Surrogate-model predictions

P63/mmc Ru(10-10) on P63/mmc PtSn(10-11) / estimated r2SCAN+rVV10 / work of separation: 3.43 J/m²